Rough figures, taken from calculations and perturbed at random

formula  space group  case  theory  remark  result
monoclinic HfO2  P21/c  Ca-on-Hf substitution as a nearest neighbour of the Lu_Hf substitutional defect  approximate HSE06  the host may rearrange around Ca_Hf–Lu_Hf(+2); the host may rearrange around Ca_Hf(0)  association energy for Ca_Hf(0) + Lu_Hf(+1) + h⁺ → Ca_Hf–Lu_Hf(+2) 1.16 eV
monoclinic ZrO2  -  N on O's site next to Sr on Zr's site  approximate HSE06  N_O–Sr_Zr(0) has rearranged away from the named sites; the host may rearrange around N_O–Sr_Zr(0)  thermodynamic +2/0 level above the valence band 2.27 eV